Surrogate-model predictions

estimated HSE06 predicts that interstitial nitrogen (Nᵢ) diffusion in trigonal SiO₂ [#154] (α-quartz, +3 charge state) has a migration barrier of 1.31 eV.